Machine-learned estimates follow: all values approximate what the named method would give, and none is a calculation or measurement. Some random noise has been added.

The ML-predicted r²SCAN+rVV10 data give the work of separation for Al(001) on LaScO3(100) with 1.3e15 atoms/cm² of B trapped beneath the film (remark: this method failed a lab check: a work of adhesion's change between two substrates) as about 1.7 J m⁻².
For the Al(111)/Ti-terminated TiB2(0001) boundary decorated with N impurities at 9.0e14 cm⁻² (remark: not checked against measurements), ML-predicted DFT-r2SCAN gives the separation energy per unit area (after relaxation, impurity kept on the side that minimizes the energy) as about 2.54 J m⁻².
In ML-predicted r²SCAN+rVV10, the relaxed adhesion energy (work per area to split the interface, minimized over which surface keeps the impurity) associated with the Ta(110)/AlF3(10-10) interface with Ti at a dose of 1.0e15 cm^-2 (remark: this method failed a lab check: a work of adhesion's change between two substrates) is 1.7 J m⁻².
The ML-predicted DFT-r2SCAN functional places the interfacial work of separation (both surfaces relaxed, impurity retained by the one that binds it more strongly) for the interface between Ag(001) and Pd2Si(11-21) containing 3.8 atoms/nm² of Ti (remark: not checked against measurements) at 2.28 J m⁻².
For a system consisting of a layer of Ta(110) on a substrate of TiN(110) with B at a coverage of 1/4 ML sandwiched between them (remark: not checked against measurements), the ML-predicted DFT-r2SCAN relaxed work of separation is 3.8 J m⁻².
With the ML-predicted DFT-r2SCAN functional, the interfacial work of separation (both surfaces relaxed, impurity retained by the one that binds it more strongly) for a film of Au(111) on Sr-terminated SrHfO3(101) with Cl at 10.5 atoms per nm² at the interface (remark: not checked against measurements) works out to 0.8 J m⁻².
Here the separation energy per unit area (after relaxation, impurity kept on the side that minimizes the energy) for the Mg(0001)/ZrC(001) stack with 7.4e14 atoms/cm² of Mn between the layers (remark: not checked against measurements) is given by ML-predicted DFT-r2SCAN as 2.1 J m⁻².
If you need the work of separation (relaxed, with the impurity staying on whichever surface gives the lower energy) for In(101) on TaN-terminated Ta2N(11-21) with Cr at 7.8 atoms per nm² trapped beneath the film (remark: this method has passed no lab check, and failed one on pairs that react), ML-predicted r²SCAN+rVV10 gives 2.63 J m⁻².
In the ML-predicted DFT-r2SCAN description of the interface between Ni(001) and rutile-structured TiO2(110) containing Cl at 9.1 atoms per nm² (remark: not checked against measurements), the work of separation after relaxation is 0.1 J m⁻².
ML-predicted DFT-r2SCAN predicts the interfacial work of separation for Mo(110) on Ta3N5(110) with a sheet density of 5.3e14 Cl atoms per cm² trapped beneath the film (remark: not checked against measurements) to be 0.1 J m⁻².
